Calculated results with some random noise added

The interstitial Ag atom carrying total charge +1 in MgO [Fm-3m] (rock-salt) was studied in approximate r2SCAN, where its long-range migration barrier (in all three dimensions) equals 0.75 eV.

S_O with a neighbouring V_O carrying total charge 0 in ZrSiO4 (zircon-type) was studied in approximate r2SCAN (remark: At the highest saddle the closed shell isn't the lowest electronic state), where its rate-limiting migration barrier (in all three dimensions) equals 3.96 eV.

Within approximate r2SCAN, interstitial Zn [0] in GaP [F-43m] (zinc-blende) is found to have a migration barrier (in all three dimensions) of 0.75 eV.

Within approximate r2SCAN, Ar(i), q = 0 in YF3 [Pnma] (orthorhombic) (remark: In r2SCAN another form that isn't compact lies up to 0.2 eV below the one that the barrier counts from) is found to have a migration enthalpy (along [0 1 0]) of 0.15 eV.

Within approximate HSE06, H in interstitial configuration, q = -1 in C (diamond-cubic) is found to have an energy barrier for diffusion (excluding formation) (in all three dimensions) of 2.12 eV.

Nb-site Pt with an adjacent Nb vacancy in Nb (bcc) was studied in approximate r2SCAN, where its long-range migration barrier (in all three dimensions) equals 2.02 eV.

Within approximate r2SCAN, Ni atom at an interstitial site with charge +2 in monoclinic ZrO2 (remark: At the highest saddle the closed shell isn't the lowest electronic state; If the spin changes on the way, to 2 unpaired electrons, the barrier in r2SCAN could be as low as 3.06 eV; If the spin changes on the way, to 2 unpaired electrons, the barrier in HSE06 could be as low as 2.79 eV) is found to have a rate-limiting migration barrier (within the (1 0 0) plane) of 3.7 eV.

Within approximate r2SCAN, vacancy-assisted Ta on Ti sites (with V_Ti) in TiSi2 (C54) is found to have a long-range migration barrier (in all three dimensions) of 4.76 eV.